None of the values below was calculated or measured; each is a machine-learned estimate of what the named method would yield. Some random noise has been added.

Note that the ML-estimated DFT-HSE06 binding energy Eb for neutral defects (energy released on pairing) for platinum on the silicon site paired with interstitial copper (Pt_Si–Cuᵢ) in 4H-carborundum is about 2.88 eV.
Evaluating the bulk-to-interface segregation energy for an extra Ti atom between lattice sites located at the Si(001)/Cu (fcc) boundary (remark: an idealized interface) with ML-estimated DFT-r2SCAN gives -1.0 eV.
For the cobalt-bromine pair (Co_i–Br_Si) in Si, the ML-estimated DFT-HSE06 E_bind (positive = bound) for neutral defects is 1.4 eV.
In the case of manganese at the germanium position adjacent to carbon at the silicon position (MnGe–CSi) in zinc-blende SiGe (an ordered alloy), the binding energy (energy cost of separating the pair) for neutral defects from ML-estimated DFT-HSE06 is about 0.91 eV.
The total complex binding energy (summed formation energies of the neutral constituents minus that of the neutral cluster) for the vacancy-dopant cluster GaMg3V in diamond-cubic Ge (Fd-3m, #227), according to ML-estimated DFT-HSE06, is about 3.7 eV.
With the ML-estimated DFT-r2SCAN functional, the interface segregation energy for the Al-on-Si substitution sitting between the Nb₃Rh film and the Si(001) surface (remark: an idealized interface) works out to about -1.8 eV.
For the TiN(001)/ZnTiO₃(101̄4) (ilmenite type) boundary decorated with 4.4e14 atoms/cm² of S (remark: this method failed a lab check: a work of adhesion's change between two substrates), we find the ML-estimated r2SCAN+rVV10 relaxed separation work to be about 0.6 J m-2.
For reference, the ML-estimated DFT-HSE06 pairing energy (neutral defects, > 0 is attractive) for a complex of interstitial H and substitutional Ni in diamond-cubic Ge (No. 227) is 1.5 eV.
Our ML-estimated DFT-HSE06 estimate of the Eb (energy released on pairing) for neutral defects for the Mn(Si)–Tiᵢ center in 3C-SiC (F4̄3m) is about 3.00 eV.
The value we adopt for the ML-estimated DFT-r2SCAN interfacial work of separation of the W(110)-on-NbN(110) (rock salt type) interface carrying S at 9.7 atoms per nm² (remark: not checked against measurements) is 1.3 J m-2.
For the (Ca_Al + N_i) complex in alpha-Al2O3 (R-3c, #167), the ML-estimated DFT-HSE06 E_bind for neutral pair from neutral constituents (positive = bound) is about 0.8 eV.
Here the bulk-to-interface segregation energy for the amorphous Ga₂O₃/Si(001) heterointerface hosting Ti at an interstitial site (remark: an idealized interface; a learned potential made the glass) is given by ML-estimated DFT-r2SCAN as -1.37 eV.
Note on W(110)/NbC(110) (rock salt type) with 3/4 ML of Al between film and substrate (remark: this method has passed no lab check, and failed one on pairs that react): relaxed work of separation with ML-estimated r2SCAN+rVV10 is 4.0 J m-2.
